# ML estimates

When Hf/Y site exchange in YHf2N in P-6 (charge: 0) is calculated with ML-DFT-r2SCAN, the energy cost of swapping two nearby atoms is 1.07 eV.
We ran ML-r²SCAN+rVV10 on monolayer WSe2 on Zr(0001) and found that its work of adhesion W_adh for rigid separation is 1.81 J m⁻².
We ran ML-DFT-r2SCAN on Si/Zr site exchange in Zr15Sc5Si16 in P2_1/c (charge: 0) and found that its energy cost of swapping two nearby atoms is 4.06 eV.
When Cu3Al (001) [Pmmn] on top of TiO2 (101) [P4_2/mnm] is calculated with ML-r²SCAN+rVV10 with HSE06 band edges (remark: this method failed a lab check), the φBn is 0.44 eV.
We ran ML-DFT-r2SCAN on Sr2MgWO6 in I4/m and found that its hole eff. mass is 2.26 m_e.
When Ba2MgB2S6 in R-3m is calculated with ML-DFT-r2SCAN, the hole eff. mass is 0.76 m_e.
When the La2PS(105) surface in I4_1/amd is calculated with ML-DFT-r2SCAN, the surface energy γ is 0.86 J m⁻².
We ran ML-r²SCAN+rVV10 with HSE06 band edges on Nb_W in WMoS4 in P-3m1 (in the growth regime where the defect forms most readily) (remark: further charges may be stable) and found that its formation energy (EF = Eg/2) is -0.42 eV.
We ran ML-DFT-r2SCAN on neutral Vac_O in KB5O7(OH)2 in P2_1/c (oxygen-rich environment) and found that its E_form is 4.83 eV.
When a-SiN:H (52 at.% Si, 35 at.% N and 13 at.% H, 2.476 g/cm3) is calculated with ML-r²SCAN+rVV10 (remark: a learned potential made the glass), the modulus of elasticity in tension is 145 GPa.
We ran ML-r²SCAN+D3 on a-SiSbSe (atomic ratio Si:Sb:Se = 12:20:68) (remark: a learned potential made the glass) and found that its formation energy per atom is -0.23 eV per atom.
We ran ML-DFT-HSE06 on Bi7Ni4PO24 in P2/c and found that its predicted bandgap is 0.29 eV.